Estimated by a model fitted to DFT

[ML-estimated HSE06 hybrid DFT] AlN, arsenic–indium complex (As_N–In_Al) (remark: shallow levels aren't counted): transition level above valence band (+3/+2) = 0.53 eV
[ML-HSE06 hybrid DFT] zinc-blende SZn, niobium–niobium complex (Nb_Zn–Nb_Zn) (remark: shallow levels aren't counted): transition level above valence band (+1/0) = 2.24 eV
[ML-estimated HSE06 hybrid DFT] sinoite (N2OSi2), vacancy–iron complex (v_Si–Fe_i) (remark: shallow levels aren't counted): transition level above valence band (+1/0) = 1.53 eV
[ML-predicted HSE06 hybrid DFT] 4H-CSi, titanium atom occupying a silicon lattice site next to a vanadium atom occupying a silicon lattice site (remark: shallow levels aren't counted): transition level above valence band (0/-1) = 1.99 eV
[ML-estimated HSE06 hybrid DFT] GaP, cadmium–fluorine complex (Cd_Ga–F_i) (remark: shallow levels aren't counted): transition level above valence band (0/-2) = 0.78 eV
[ML-estimated HSE06 hybrid DFT] beta-Ga2O3, nitrogen–cobalt complex (N_O–Co_i) (remark: shallow levels aren't counted): transition level above valence band (+1/0) = 3.18 eV
[ML-estimated HSE06 hybrid DFT] theta-Al2O3, vacancy–carbon complex (v_Al–C_i) (remark: shallow levels aren't counted): transition level above valence band (-2/-3) = 5.57 eV
[ML-estimated HSE06 hybrid DFT] Si, gallium–lutetium complex (Ga_Si–Lu_Si) (remark: shallow levels aren't counted): transition level above valence band (0/-1) = 0.93 eV